These calculated values have been blurred a little, so none is exact

Within approximate HSE06, the 1NN complex of substitutional Be on the Si site with F at an interstitial site in 4H-SiC (remark: Be_Si–F_i can rearrange into a lower defect) is found to have a neutral complex dissociation energy of 4.6 eV. A single B atom replacing Ga as a nearest neighbour of one Be atom in place of a host Ga atom in α-GaN was studied in approximate HSE06, where its binding energy evaluated at the conduction band's bottom equals -0.02 eV. Within approximate HSE06, the Ca_Hf-Li_i complex in monoclinic HfO2 (remark: the host may rearrange around Ca_Hf(0)) is found to have a binding energy (positive if they attract) (between neutral defects) of 4.35 eV.